Crystal  Space group  Theory  Remark  Predicted Eg [eV]
La2SiMoO8  I-4, tetragonal  ML-HSE06  -  4.05
Sr2ScPdO3F3  P-1, triclinic  ML-HSE06  -  3.21
TbSe2  Im-3m, cubic  ML-HSE06  4f levels left out  0.00
DyLiS2  R-3m, rhombohedral  ML-DD-RSH-CAM  4f levels left out  3.51
Pb2ScOsO6  Fm-3m, cubic  ML-HSE06  -  0.69
BeCd15O16  Im-3m, cubic  ML-HSE06  -  0.90
ZnAlON  Pmn2_1, orthorhombic  ML-DD-RSH-CAM with spin-orbit coupling  -  4.69
Nb2TeSe3  P3m1, trigonal  ML-HSE06  -  0.00
Sr6GaSn3  C2/c  ML-HSE06  -  0.00
C6H4CuN6O4  C2/m  ML-HSE06  -  3.60
Si6H10As  C2/c, monoclinic  ML-HSE06  -  3.70
ZnCdNi2Sn2O8  C2/m  ML-HSE06  -  2.40